Predictions of a model fitted to DFT for materials that may not exist (not calculations)

We ran ML-r²SCAN on a learned potential's paths on Ni migration by the vacancy mechanism in Al2Ni3Sn (space group R-3m) (path: the easiest) and found that its activation energy for migration is 1.32 eV.

We ran ML-r²SCAN on a learned potential's paths on Zn migration by the interstitial mechanism in ZnCN2 (space group Pna21) (charge: 2, path: the easiest) and found that its activation energy for migration is 0.11 eV.

When Cu vacancy hopping in SnDyCuTe3 (space group Cmcm, no. 63) (ion charge: 1, path: the easiest) is calculated with ML-r²SCAN+rVV10 on a learned potential's paths, the activation energy for migration is 0.96 eV.

We ran ML-HSE06 on a learned potential's paths on O vacancy hopping in Ba2Zn3O5 (space group Cmmm, no. 65) (ion charge: -2, path: the easiest) and found that its activation energy for migration is 0.66 eV.

We ran ML-r²SCAN on a learned potential's paths on Be vacancy hopping in Be15MnS16 (space group P-1, no. 2) (ion charge: 2, path: the easiest) and found that its activation energy for migration is 1.54 eV.

We ran ML-r²SCAN+rVV10 on a learned potential's paths on Cu vacancy hopping in BaCuScTe2Se (space group Cmcm, no. 63) (ion charge: 1, path: the easiest) and found that its activation energy for migration is 1.09 eV.

When Sc vacancy hopping in ordered Ga0.5Sc0.5N (space group P3m1, no. 156) (ion charge: 3, path: the easiest) is calculated with ML-HSE06 on a learned potential's paths, the activation energy for migration is 2.18 eV.

When Sr migration by the vacancy mechanism in SrLa2B10Te19 (space group C2) (charge: 2, path: the easiest) is calculated with ML-HSE06 on a learned potential's paths, the activation energy for migration is 1.75 eV.

When Al migration by the vacancy mechanism in GeAuAl (space group Pnma) (path: the easiest) is calculated with ML-r²SCAN on a learned potential's paths, the activation energy for migration is 0.92 eV.

When Ag vacancy hopping in AgMg2AlSe4 (space group I-42m, no. 121) (ion charge: 1, path: the easiest) is calculated with ML-r²SCAN+rVV10 on a learned potential's paths, the activation energy for migration is 1.18 eV.

We ran ML-r²SCAN on a learned potential's paths on B migration by the interstitial mechanism in Ca2FeNiB4 (space group Cmcm) (path: the easiest) and found that its activation energy for migration is 1.24 eV.

We ran ML-HSE06 on a learned potential's paths on interstitial Li (Li(i)) diffusion in LiNbSi2Se6 (space group C2/c, no. 15) (ion charge: 1, path: the easiest) and found that its activation energy for migration is 0.42 eV.

We ran ML-HSE06 on a learned potential's paths on Mg migration by the interstitial mechanism in MgHgTe2 (space group R3m) (charge: 2, path: the easiest) and found that its activation energy for migration is 0.64 eV.

When Ba vacancy hopping in orthorhombic BaGeO3 (ion charge: 2, path: the easiest) is calculated with ML-HSE06 on a learned potential's paths, the activation energy for migration is 0.89 eV.

When Cu vacancy hopping in kesterite-type Cu2ZnGeTe4 (path: the easiest) is calculated with ML-r²SCAN+rVV10 on a learned potential's paths, the activation energy for migration is 0.94 eV.

We ran ML-r²SCAN on a learned potential's paths on Ga migration by the interstitial mechanism in YFeGa2 (space group P21/m) (path: the easiest) and found that its activation energy for migration is 0.39 eV.

When Bi migration by the vacancy mechanism in BiVO4 (space group I41/a) (charge: 2, path: the easiest) is calculated with ML-r²SCAN on a learned potential's paths, the activation energy for migration is 2.56 eV.

When Ca vacancy hopping in CaO (space group P4/nmm, no. 129) (ion charge: 2, path: the easiest) is calculated with ML-HSE06 on a learned potential's paths, the activation energy for migration is 1.15 eV.

We ran ML-r²SCAN+rVV10 on a learned potential's paths on Cd vacancy hopping in Cd8O7Se (space group F-43m, no. 216) (ion charge: 2, path: the easiest) and found that its activation energy for migration is 0.79 eV.

When Se vacancy hopping in AuSe2 (space group C2/m, no. 12) (path: the easiest) is calculated with ML-r²SCAN+rVV10 on a learned potential's paths, the activation energy for migration is 0.86 eV.

We ran ML-HSE06 on a learned potential's paths on Ba migration by the vacancy mechanism in BaO (space group Fm-3m) (charge: 2, path: the easiest) and found that its activation energy for migration is 1.26 eV.

When O vacancy hopping in AsPO5 (space group C2, no. 5) (ion charge: -2, path: the easiest) is calculated with ML-r²SCAN on a learned potential's paths, the activation energy for migration is 1.16 eV.

When O vacancy hopping in double perovskite Sr2CoNbO6 (space group Fm-3m, no. 225) (ion charge: -2, path: the easiest) is calculated with ML-HSE06 on a learned potential's paths, the activation energy for migration is 1.15 eV.

We ran ML-HSE06 on a learned potential's paths on Ba vacancy hopping in BaBiO(NdO3) (space group P21, no. 4) (ion charge: 2, path: the easiest) and found that its activation energy for migration is 1.31 eV.

When La vacancy hopping in LaNiSn (space group P-62m, no. 189) (path: the easiest) is calculated with ML-r²SCAN on a learned potential's paths, the activation energy for migration is 1.47 eV.

We ran ML-r²SCAN on a learned potential's paths on Sr migration by the vacancy mechanism in SrMg2O3 (space group Cmmm) (charge: 2, path: the easiest) and found that its activation energy for migration is 1.94 eV.

We ran ML-HSE06 on a learned potential's paths on interstitial S (S(i)) diffusion in Fe2ZrS4 (space group I4/mmm, no. 139) (path: the easiest) and found that its activation energy for migration is 0.70 eV.

When K vacancy hopping in K2HgGeTe4 (space group I-42m, no. 121) (ion charge: 1, path: the easiest) is calculated with ML-HSE06 on a learned potential's paths, the activation energy for migration is 0.65 eV.

When O migration by the vacancy mechanism in ZnSnO3 (space group R-3) (charge: -2, path: the easiest) is calculated with ML-r²SCAN on a learned potential's paths, the activation energy for migration is 0.99 eV.

When Ag vacancy hopping in Na2Ag2GeS4 (space group Fddd, no. 70) (ion charge: 1, path: the easiest) is calculated with ML-HSE06 on a learned potential's paths, the activation energy for migration is 0.58 eV.

When interstitial S (S(i)) diffusion in WS2 (space group R3m, no. 160) (path: the easiest) is calculated with ML-HSE06 on a learned potential's paths, the activation energy for migration is 0.12 eV.

When S vacancy hopping in In3Hf2S2 (space group R-3m, no. 166) (path: the easiest) is calculated with ML-r²SCAN on a learned potential's paths, the activation energy for migration is 2.07 eV.